Cs3SmP2Se8 (P21) by ML-r²SCAN+rVV10 and r²SCAN => intensity of the strongest IR band 407 km/mol
P-3m1 CaMg2As2(10-11) on F-43m GaP(100) by ML-r²SCAN+rVV10 => potential step due to the interface dipole -1.28 eV